| Compound | Space group | Theory | me* along c [mₑ] |
|---|---|---|---|
| Cd1 La1 O1 Sb1 | P4/nmm | ML-r2SCAN | 1.39 |